Approximate values: calculated results with some random noise added.

Here the binding energy (positive if they attract) (between neutral defects) for a defect pair of a silicon substitutional on hafnium and a vacancy on the oxygen sublattice (Si<sub>Hf</sub>–V<sub>O</sub>) in HfZrO<sub>4</sub> (hafnium zirconium oxide) (Pc, compositionally ordered alloy) is given by approximate HSE06 as 0.66 eV.
Here the segregation energy at the deepest site for boron in hexagonal close-packed cobalt at 500 K is given by approximate r2SCAN as about -1.2 eV.
The approximate r2SCAN+rVV10 with HSE06 band edges data give the valence offset (film less substrate) for P21/m HfSe3(001) on R-3m GeSb2Te4(0001) as -0.56 eV.
Turning to a tetragonal CuAlS<sub>2</sub>(101)/hexagonal BN(0001) stack, the approximate r2SCAN+rVV10 work of separation amounts to 0.86 J/m².
Evaluating the shift of the electron barrier for B substituting for Si in plane 3 (site 2, 4 Si neighbors) at the a-Ti<sub>0.33</sub>Si<sub>0.67</sub>/Si interface, sample 3 with approximate HSE06 + SOC (Ansatz) gives about 0.9 eV.
Approximate HSE06 predicts the binding energy (positive if they attract) (Al_Si(-1) + O_C(+2) → Al_Si–O_C(+1)) for a defect pair of an aluminum substitutional on silicon and an oxygen substitutional on carbon (Al<sub>Si</sub>–O<sub>C</sub>) in 4H-SiC to be about 2.0 eV.
What does approximate r2SCAN give for the energy relative to the main interface site (in place of Ge, in the sixth atomic layer of Si0.75Ge0.25) of N in place of Ge or Si at the interface of Si on Si0.75Ge0.25(001) (1.66×10¹⁴ per cm²) (remark: another sort of site lies lower; the alloy is an ordered stand-in; a nearly equal site gives another shift)? about -0.01 eV.
The predicted energy relative to the main interface site (in place of Si, in the interior of Si) for the Ge/Si(111) heterojunction with Pb on an interfacial Ge or Si site (impurity sheet density 1.95×10¹⁴ cm⁻²), using approximate HSE06, is about 0.19 eV.
